# Neural-network predictions for real and hypothetical materials (not simulated directly)

cubic HfSc3Ti4Fe16 (space group F-43m) | ML-r2SCAN meta-GGA | average interband dielectric loss factor ε″ over the 800–2500 nm band 40.8
Hf2Mn5B4 (space group Fmmm) | ML-r2SCAN meta-GGA | average interband dielectric loss factor ε″ over the 800–2500 nm band 34.5
orthorhombic Y6AgIr5 (space group Cmmm) | ML-r2SCAN meta-GGA | average interband dielectric loss factor ε″ over the 800–2500 nm band 47.0
trigonal SrCu8P4 (space group P31m) | ML-r2SCAN meta-GGA | average interband dielectric loss factor ε″ over the 800–2500 nm band 14.3
cubic C3Ni (space group Pm-3n) | ML-r2SCAN meta-GGA | average interband dielectric loss factor ε″ over the 800–2500 nm band 33.1
tetragonal Mg4Cu3Ge (space group P4/mmm) | ML-r2SCAN meta-GGA | average interband dielectric loss factor ε″ over the 800–2500 nm band 49.2
CuCo2S4 (space group C2/m) | ML-r2SCAN meta-GGA | average interband dielectric loss factor ε″ over the 800–2500 nm band 19.3
monoclinic YRhGa3 (space group P2/m) | ML-r2SCAN meta-GGA | average interband dielectric loss factor ε″ over the 800–2500 nm band 35.3